# Neural-network predictions

When PtSbSe4 (C2/m, #12) is calculated with ML-r²SCAN+rVV10, the incompressibility is 40.9 GPa.